Estimates for ideal, clean interfaces

- cubic IrP3(100)/cubic Cu3TaS4(100): ML-predicted r2SCAN+rVV10 ideal work of separation (W_sep) 0.8 J/m2
- C15 YRh2(111)/rhombohedral NaRhO2(0001): ML-predicted r2SCAN+rVV10 (remark: this method failed a lab check: work of separation) ideal work of separation (W_sep) 2.34 J/m2
- body-centered tetragonal In(101)/hexagonal ScAl3C3(10-12): ML-predicted r2SCAN+rVV10 (remark: this method failed a lab check: work of separation) ideal work of separation (W_sep) 1.68 J/m2
- Al-terminated Ta2AlC(0001) covered by Ni(001): ML-predicted r2SCAN+rVV10 (remark: this method has passed no lab check, and failed one on pairs that react) separation work 4.63 J/m2
- trigonal CaCd2As2(0001)/rhombohedral Sb2Te2Se(0001): ML-predicted r2SCAN+rVV10 ideal work of separation (W_sep) 0.51 J/m2
- Ta-terminated ε-TaN-structured TaN(0001) covered by Ca(111): ML-predicted r2SCAN+rVV10 (remark: this method has passed no lab check, and failed one on pairs that react) separation work 3.02 J/m2
- Pnma Na2S5(110) on Pm-3m KMgF3(100): ML-predicted r2SCAN+rVV10 ideal work of separation (W_sep) 0.36 J/m2
- fcc Cu(110)/orthorhombic RuSb2(110): ML-predicted r2SCAN+rVV10 (remark: this method failed a lab check: work of separation) ideal work of separation (W_sep) 2.28 J/m2
- Pm-3m HoRh(110) on Pnma Co2Si(100): ML-predicted r2SCAN+rVV10 ideal work of separation (W_sep) 3.8 J/m2
- cubic SrTl(111)/CsCl-type SmRh(110): ML-predicted r2SCAN+rVV10 ideal work of separation (W_sep) 1.74 J/m2
- CsCl-type YbIn(111)/hexagonal NbB2(0001): ML-predicted r2SCAN+rVV10 ideal work of separation (W_sep) 3.19 J/m2
- tetragonal PdHg(110)/enargite-type Cu3PSe4(010): ML-predicted r2SCAN+rVV10 (remark: this method failed a lab check: work of separation) ideal work of separation (W_sep) 0.95 J/m2
- CoSi(001) covered by Pd(001): ML-predicted r2SCAN+rVV10 (remark: this method has passed no lab check, and failed one on pairs that react) separation work 3.87 J/m2
- P213 RhSi(110) on P63/mcm Hf5Ge3(10-10): ML-predicted r2SCAN+rVV10 ideal work of separation (W_sep) 3.83 J/m2
- L21 Co2FeAl(111)/cubic ZrO2(111): ML-predicted r2SCAN+rVV10 (remark: this method failed a lab check: work of separation) ideal work of separation (W_sep) 1.47 J/m2
- C15 YPt2(111)/cubic YH2(111): ML-predicted r2SCAN+rVV10 ideal work of separation (W_sep) 2.49 J/m2
- cubic RuAl(100)/bcc K(100): ML-predicted r2SCAN+rVV10 ideal work of separation (W_sep) 1.43 J/m2
- hexagonal Pt2Ge(10-10)/tetragonal AgTcO4(101): ML-predicted r2SCAN+rVV10 (remark: this method failed a lab check: work of separation) ideal work of separation (W_sep) 0.99 J/m2
- cubic Mo3Ge(100)/L12 Ni3Si(100): ML-predicted r2SCAN+rVV10 ideal work of separation (W_sep) 5.02 J/m2
- δ-Ni2Si(100)/cubic TaIr3(110): ML-predicted r2SCAN+rVV10 ideal work of separation (W_sep) 4.6 J/m2
- I4/mcm Nb5Si3(101) on I4/mmm KAgO(110): ML-predicted r2SCAN+rVV10 (remark: this method failed a lab check: work of separation) ideal work of separation (W_sep) 1.89 J/m2
- cubic LuPd(100)/hexagonal PbI2(0001) [4H polytype]: ML-predicted r2SCAN+rVV10 (remark: this method failed a lab check: work of separation) ideal work of separation (W_sep) 1.13 J/m2
- cubic TiIr3(100)/cubic Cu3Au(111): ML-predicted r2SCAN+rVV10 ideal work of separation (W_sep) 3.99 J/m2
- cubic RbF(100)/monoclinic HfS3(001): ML-predicted r2SCAN+rVV10 ideal work of separation (W_sep) 0.23 J/m2
- L12 Ni3Si(110)/rock-salt HgPo(110): ML-predicted r2SCAN+rVV10 ideal work of separation (W_sep) 2.74 J/m2
- Cmcm CaAg(010) on I-42d AgAlSe2(101): ML-predicted r2SCAN+rVV10 (remark: this method failed a lab check: work of separation) ideal work of separation (W_sep) 1.32 J/m2
- rock-salt ThSe(100)/hexagonal YB2(11-20): ML-predicted r2SCAN+rVV10 ideal work of separation (W_sep) 1.87 J/m2
- Fm-3m Rh(100) on P6/mmm SrAg5(0001): ML-predicted r2SCAN+rVV10 ideal work of separation (W_sep) 3.15 J/m2
- tetragonal GeO2(100)/orthorhombic K2S3(110): ML-predicted r2SCAN+rVV10 ideal work of separation (W_sep) 0.38 J/m2
- hexagonal La(0001)/tetragonal AgGaS2(101): ML-predicted r2SCAN+rVV10 (remark: this method failed a lab check: work of separation) ideal work of separation (W_sep) 2.16 J/m2
- cubic NdSe(100)/orthorhombic BaZnOS(010): ML-predicted r2SCAN+rVV10 (remark: this method failed a lab check: work of separation) ideal work of separation (W_sep) 0.71 J/m2
- Fm-3m ScAs(100) on P-3m1 La2O2S(01-11): ML-predicted r2SCAN+rVV10 (remark: this method failed a lab check: work of separation) ideal work of separation (W_sep) 1.28 J/m2